Estimates for ideal, clean interfaces

At the surrogate r²SCAN+rVV10 level, CoB(001) grown on MgSiAs₂(100) (remark: this method failed a lab check: work of separation) shows a work of separation W_sep of 2.51 J/m^2.
At the surrogate r²SCAN+rVV10 level, Fm-3m Ag(100) on I4/mcm TlInSe2(211) (remark: this method failed a lab check: work of separation) shows a work of separation W_sep of 0.94 J/m^2.
At the surrogate r²SCAN+rVV10 level, TlBr(110) grown on La₂Zr₂O₇(110) shows a work of separation W_sep of 0.58 J/m^2.
According to surrogate r²SCAN+rVV10, Ru₂Si(001) grown on BaCu₂Se₂(100) (remark: this method failed a lab check: work of separation) has a work of separation W_sep of 2.59 J/m^2.
At the surrogate r²SCAN+rVV10 level, cubic La₂O₃(110) grown on SrSnO₃(001) shows a work of separation W_sep of 1.78 J/m^2.
At the surrogate r²SCAN+rVV10 level, R-3m RbErS2(0001) on P-1 Bi4O7(010) shows a work of separation W_sep of 0.94 J/m^2.
At the surrogate r²SCAN+rVV10 level, NdRhO₃(100) grown on Ba₂TiO₄(10-1) shows a work of separation W_sep of 1.88 J/m^2.
According to surrogate r²SCAN+rVV10, TmIn₃(110) grown on Na₂S(110) (remark: this method failed a lab check: work of separation) has a work of separation W_sep of 1.16 J/m^2.
At the surrogate r²SCAN+rVV10 level, ZrGe(010) grown on Ta₆S(100) shows a work of separation W_sep of 3.2 J/m^2.
At the surrogate r²SCAN+rVV10 level, Fm-3m Pt(100) on R-3 Pd20Te7(11-20) shows a work of separation W_sep of 3.08 J/m^2.
According to surrogate r²SCAN+rVV10, TaSi₂(10-10) grown on Pd(110) has a work of separation W_sep of 5.1 J/m^2.
According to surrogate r²SCAN+rVV10, MgS(100) grown on K₃Bi(0001) has a work of separation W_sep of 0.31 J/m^2.
At the surrogate r²SCAN+rVV10 level, hexagonal Co(0001) grown on TbMg(111) shows a work of separation W_sep of 3.07 J/m^2.
According to surrogate r²SCAN+rVV10, KCl(110) grown on tetragonal GeO₂(110) has a work of separation W_sep of 0.71 J/m^2.
According to surrogate r²SCAN+rVV10, PdCoO₂(0001) grown on AcH₂(110) has a work of separation W_sep of 3.93 J/m^2.
At the surrogate r²SCAN+rVV10 level, KErS₂(10-14) grown on AlSb(110) shows a work of separation W_sep of 0.58 J/m^2.
According to surrogate r²SCAN+rVV10, InSb(110) grown on ZnSe(110) has a work of separation W_sep of 0.36 J/m^2.
According to surrogate r²SCAN+rVV10, W(110) on KTaO3(110) (cubic perovskite structure) (remark: this method failed a lab check: a work of adhesion's change between two substrates) has a work of separation W_sep of 1.65 J/m^2.
At the surrogate r²SCAN+rVV10 level, Rb₂TeCl₆(111) grown on cubic ZrO₂(111) shows a work of separation W_sep of 0.38 J/m^2.
According to surrogate r²SCAN+rVV10, TiB(001) grown on Pd₁₆S₇(110) has a work of separation W_sep of 4.01 J/m^2.
According to surrogate r²SCAN+rVV10, BaNbO₃(100) grown on ScPt(111) has a work of separation W_sep of 2.31 J/m^2.
At the surrogate r²SCAN+rVV10 level, SrHg(110) grown on In(110) shows a work of separation W_sep of 1.35 J/m^2.
At the surrogate r²SCAN+rVV10 level, Ni₃Ge(100) grown on SrMg(100) shows a work of separation W_sep of 2.97 J/m^2.
At the surrogate r²SCAN+rVV10 level, Pm-3m ErMg(110) on F-43m ScPtSb(110) (remark: this method failed a lab check: work of separation) shows a work of separation W_sep of 2.47 J/m^2.
At the surrogate r²SCAN+rVV10 level, rhombohedral Al₂O₃(01-12) grown on Sr₂Ge(100) shows a work of separation W_sep of 1.01 J/m^2.
According to surrogate r²SCAN+rVV10, Fm-3m ThN(111) on P-31m InSiTe3(0001) (remark: this method failed a lab check: work of separation) has a work of separation W_sep of 1.54 J/m^2.
At the surrogate r²SCAN+rVV10 level, CoSn₂(101) grown on LiNbO₂(0001) (remark: this method failed a lab check: work of separation) shows a work of separation W_sep of 0.93 J/m^2.
At the surrogate r²SCAN+rVV10 level, CsCl(110) grown on AlInAs₂(100) [zincblende (110)] shows a work of separation W_sep of 0.37 J/m^2.
At the surrogate r²SCAN+rVV10 level, Ti₅Si₄(100) grown on Pb₃O₄(110) (remark: this method failed a lab check: work of separation) shows a work of separation W_sep of 2.78 J/m^2.
According to surrogate r²SCAN+rVV10, Ta₂Se(001) grown on BaS₃(001) (remark: this method failed a lab check: work of separation) has a work of separation W_sep of 0.31 J/m^2.
At the surrogate r²SCAN+rVV10 level, Fd-3m YRh2(110) on P21/m HfSe3(001) (remark: this method failed a lab check: work of separation) shows a work of separation W_sep of 2.06 J/m^2.
According to surrogate r²SCAN+rVV10, P63/mcm Y5Si3(0001) on I4/mcm CuAl2(110) has a work of separation W_sep of 2.86 J/m^2.